Q: What does ML-r²SCAN give for ZrPdAgNi (F-43m, #216) (remark: probably metallic, and in good metals electrons carry most of the heat)?
A: The minimum lattice thermal conductivity is 0.73 W/(m K).

Task: estimate the ML-DD-r²SCANH with spin-orbit coupling result for TaSbO5 (R3, #146).
Answer: excess of the least direct gap over the band gap by DD-r2SCANH 0.13 eV